| crystal | space group | system | functional | E_vac − E_F [eV] |
|---|---|---|---|---|
| cubic Ta5Ge3N | I-43m | (211) slab | ML-DFT-PBEsol | 4.2 |
| hexagonal palladium(II) selenide | P63/mmc | (10-11) slab | ML-DFT-r2SCAN | 5.2 |
| tetragonal ScMg2TiCu4 | P4/mmm | (112) slab | ML-DFT-r2SCAN | 3.9 |
| rhombohedral Sb2W3Co | R-3m | (11-26) slab | ML-DFT-r2SCAN | 4.4 |
| tetragonal Cu3Te2Au3 | I41/amd | (100) slab | ML-r2SCAN+rVV10 | 4.9 |
| monoclinic Zr2Ti3Si4 | P21/c | (10-2) slab | ML-DFT-r2SCAN | 3.8 |
| orthorhombic IrPd | Cmcm | (100) slab | ML-RPBE | 5.0 |
| Se3Zn3Ga2 | Cmcm | (010) surface | ML-DFT-r2SCAN | 4.5 |
| Mn4Ge3Si | P21/m | (100) surface | ML-DFT-r2SCAN | 4.5 |
| tetragonal Ni2Al5 | I4/mmm | (001) slab | ML-DFT-PBEsol | 4.1 |
| orthorhombic LuRuSi | Pnma | (011) slab | ML-DFT-r2SCAN | 3.2 |
| orthorhombic Y2AlP | Immm | (001) slab | ML-DFT-r2SCAN | 2.7 |
| tetragonal Y2ScMg3 | P4/mmm | (110) slab | ML-DFT-r2SCAN | 3.6 |
| cubic HfTaRu2 | Fm-3m | (211) slab | ML-r2SCAN+rVV10 | 4.0 |
| tetragonal Ti2N2Br | I4/mmm | (001) slab | ML-DFT-r2SCAN | 5.0 |
| Ti4Sb3N | P63/mmc | (10-12) surface | ML-DFT-r2SCAN | 4.1 |
| hexagonal Pd2SbTe2 | P63/mmc | (0001) slab | ML-DFT-r2SCAN | 5.0 |
| monoclinic Mn2Si | C2/m | (31-1) slab | ML-DFT-r2SCAN | 4.5 |
| Y2Fe3Si6 | P-3m1 | (10-10) surface | ML-DFT-r2SCAN | 3.9 |
| Sc4Pt5Zn | P4/mmm | (001) surface | ML-DFT-r2SCAN | 4.1 |
| hexagonal IrAl3 | P63/mmc | (20-21) slab | ML-DFT-r2SCAN | 4.3 |
| RuIr3 | Pmmn | (102) surface | ML-DFT-r2SCAN | 5.2 |
| Ba3La2O | Cmcm | (150) surface | ML-r2SCAN+rVV10 | 2.5 |
| orthorhombic Ti2Sn3Si | Pmma | (100) slab | ML-DFT-r2SCAN | 4.3 |